# Predictions of a model fitted to DFT for known or invented materials

Sr0.5Ca0.5TiO3/KTa0.5Nb0.5O3 on LaAl0.75In0.25O3(001) by an ML model of a dielectric-dependent hybrid + spin-orbit coupling (remark: this method failed a lab check) → conduction-band offset (second layer minus the first layer) -0.56 eV
Cu₃Au (111) in contact with Ga₂O₃ (011̄2) (corundum type) by ML-r²SCAN+rVV10 with HSE06 band edges → Schottky barrier Φn 1.47 eV
Rb2Ba2US6 [C2/m] by ML-r²SCAN+rVV10 → hole effective mass 2.55 m_0
KHBrCl [Cm] by ML-r²SCAN+rVV10 → enthalpy of formation -1.30 eV atom⁻¹
Ge3As2P [C2/m] by ML-r²SCAN+rVV10 → enthalpy of formation -0.03 eV atom⁻¹
amorphous Sn/Al-doped In2O3 (4 cation % Sn and 3 cation % Al) by ML-r²SCAN+rVV10 (remark: a learned potential made the glass) → density 6.80 g/cm³
BaSr₇Nb₄Cr₄O₂₄ [I222] by ML-r²SCAN+U → orientation-averaged linear expansion coefficient α(300 K) 8.7 ppm/°C
C₇H₄FO₅PZn₂ [P2₁/c], P_Zn defect, at the chemical potential limit most favorable to the defect by ML-r²SCAN with HSE06 band edges (remark: further charges may be stable) → formation energy with the Fermi level at midgap 2.92 eV